A fitted model's guesses (not calculations):

With ML-r2SCAN, we obtain for Bi3GaSe6 (P-3c1) an ε_inf of 14.3.
With ML-r2SCAN and r2SCAN+rVV10, we obtain for Sr2ZnSbP (Cmc21) a static dielectric constant κ of 15.7.
Calculations on AgC2N5 (P21/c) with ML-r2SCAN yield a conduction-band effective mass of 4.4 m_0.
With ML-r2SCAN, we obtain for the neutral point defect v_Sr in BaSr5Ag (P21/m) (Sr-rich limit) a defect formation energy of 0.89 eV.
Calculations on the (111) surface of Y3Lu2Bi3S12 (Pmmn) with ML-r2SCAN+rVV10 yield an E_vac − E_VBM of 5.69 eV.
Calculations on amorphous Ge63As13Ta24 with ML-r2SCAN+rVV10 (remark: a learned potential made the glass) yield a material density of 8.28 g cm⁻³.
With ML-r2SCAN+rVV10, we obtain for the AgMg (110)/V-terminated vanadium diboride (0001) interface (remark: this method failed a lab check) an interface separation energy of 3.15 J/m².
Calculations on the PbZr0.25Hf0.75O3/Ba0.5Ca0.5Zr0.75Ge0.25O3 heterojunction on a (001) Ba0.5Sr0.5Zr0.75Hf0.25O3 substrate with an ML model of a dielectric-dependent hybrid with spin–orbit coupling (remark: this method failed a lab check) yield an electron barrier from PbZr0.25Hf0.75O3 into Ba0.5Ca0.5Zr0.75Ge0.25O3 of 1.08 eV.
With ML-r2SCAN, we obtain for the rubidium–polonium anti-site defect pair in Rb2Ni2PoO6 (C2/m) (charge: 0) a total energy change on exchanging the positions of two nearby atoms of 5.03 eV.
With ML-r2SCAN+rVV10, we obtain for amorphous Zr0.97La0.03O0.992N0.662 (remark: a learned potential made the glass) a material density of 5.61 g cm⁻³.
With ML-PBEsol with spin–orbit coupling, we obtain for La10TaW (Pc) a ρ(300 K) of 237 μΩ-cm.
With ML-r2SCAN, we obtain for a (010) slab of TaGaSi (Cmcm) an E_ads of CO (r2SCAN) of -1.07 eV.
Calculations on amorphous Se25Ga15Te60 with ML-r2SCAN+D3 (remark: a learned potential made the glass) yield a predicted Eg excluding tail states of 0.94 eV.
Calculations on Th2Ta2Al4VCo9 (R-3m) with ML-r2SCAN yield a plasma frequency ωp of 2.34 eV.
Calculations on the In0.25Ga0.75As0.1875Sb0.8125/In0.1875Ga0.8125Sb heterojunction on a (110) AlAs0.25Sb0.75 substrate with ML-HSE06 with spin–orbit coupling (remark: this method failed a lab check) yield an electron barrier from In0.25Ga0.75As0.1875Sb0.8125 into In0.1875Ga0.8125Sb of 0.20 eV.
With ML-HSE06, we obtain for amorphous Sb76La24 oxynitride with 26% N (remark: a learned potential made the glass) a predicted electronic band gap taking tail states into account of 2.97 eV.
With ML-r2SCAN, we obtain for Be3Ga4AlSi3LaN12 (Pc) a conduction-band effective mass of 0.52 m_0.
Calculations on barium zirconate (100) deposited on germanium (100), coincidence cell 4 with ML-r2SCAN+rVV10 with HSE06 band edges yield a hole barrier from BaZrO3 into Ge of -3.59 eV.
Calculations on amorphous 30.7Al2O3-60.1SiO2-9.2MgO (mol%) with ML-r2SCAN (remark: a learned potential made the glass) yield a static relative permittivity εr of 6.05.
Calculations on a (010) slab of Ca2Pt3Ru5 (Cmc21) with ML-r2SCAN yield an E_vac − EF of 3.18 eV.
Calculations on Rb3MnF5 (I4/mcm) with ML-r2SCAN+U and HSE06 yield an ε_inf of 2.04.
Calculations on a (001) slab of PdP2 (P21/c) (from the bulk band edges) with ML-HSE06 yield an E_vac − E_VBM of 5.51 eV.
Calculations on amorphous 39.9In2O3-36.4MgO-23.8CaO (mol%) with ML-r2SCAN+rVV10 (remark: a learned potential made the glass) yield a material density of 5.44 g cm⁻³.
With ML-r2SCAN and HSE06, we obtain for Ca5MgAg2GeF18 (P-1) an ε_inf of 2.22.
With ML-r2SCAN+rVV10, we obtain for amorphous Si55Ta29Pd16 oxide (remark: a learned potential made the glass) a material density of 4.37 g cm⁻³.
With ML-r2SCAN+U, we obtain for Al3CrNi10O18 (P21/m) (remark: without LO-TO splitting) a top zone-centre optical mode of 736 cm^-1.
Calculations on a (112) slab of La4Pd2O (I4/mmm) with ML-r2SCAN yield a surface energy σ of 0.83 J/m².
Calculations on N on O's site in ZnSb2O6 (P42/mnm) with ML-r2SCAN with HSE06 band edges (remark: further charges may be stable) yield an ε(0/-1) − Ev of 2.47 eV.
Calculations on the indium (101)/lead fluoride (110) interface with ML-r2SCAN+rVV10 with HSE06 band edges yield an electron injection barrier of 1.96 eV.
With ML-r2SCAN, we obtain for a (001) slab of AgCd2GaS4 (I-42m) an E_vac − E_VBM of 5.60 eV.
With ML-r2SCAN with HSE06's shift, we obtain for amorphous 67.5CaO-17.2Sc2O3-15.2B2O3 (mol%) (remark: a learned potential made the glass; this method failed a lab check) a predicted optical gap E_opt from Tauc extrapolation of 5.55 eV.
Calculations on Tl2Np4O13 (P63) with ML-r2SCANh yield a predicted E_gap of 2.13 eV.